# Learned estimates of DFT results for possibly hypothetical materials (not simulated directly)

When ordered InSe0.5Te0.5(0001) surface [P-3m1] (from the bulk band edges) is calculated with ML-r²SCAN+rVV10, the ionization potential (IP) is 5.11 eV. When K3BiO(100) surface [P21/m] (from the bulk band edges) is calculated with ML-HSE, the ionization potential (IP) is 2.39 eV. When the (1-20) surface of LaY3Zr2B2N2O10 [P-1] (from the bulk band edges) is calculated with ML-r²SCAN, the ionization potential (IP) is 5.39 eV. We ran ML-HSE on the (101) surface of Tl2TeI6 [P4/mnc] (from the bulk band edges) and found that its ionization potential (IP) is 6.35 eV. When LiCa4B3N6(411) surface [Im-3m] (from the bulk band edges) is calculated with ML-r²SCAN, the ionization potential (IP) is 3.03 eV. When AgCu2PS4(101) surface [I-42m] (from the bulk band edges) is calculated with ML-r²SCAN, the ionization potential (IP) is 5.05 eV. We ran ML-r²SCAN+rVV10 on ordered Mg0.5Cd0.5S(110) surface [I-42d] (from the bulk band edges) and found that its ionization potential (IP) is 6.61 eV. When the (103) surface of Bi2MoO6 [Pca21] (from the bulk band edges) is calculated with ML-r²SCAN, the ionization potential (IP) is 6.88 eV. When C12H12N2O3(1-10) surface [P-1] (from the bulk band edges) is calculated with ML-HSE, the ionization potential (IP) is 5.82 eV. We ran ML-HSE on the (010) surface of Cs2IrOCl5 [Cmcm] (from the bulk band edges) and found that its ionization potential (IP) is 6.49 eV. We ran ML-HSE on SrBiO2Cl(221) surface [Cmcm] (from the bulk band edges) and found that its ionization potential (IP) is 5.94 eV. When Cs2Te5(010) surface [C2/m] (from the bulk band edges) is calculated with ML-r²SCAN, the ionization potential (IP) is 3.73 eV.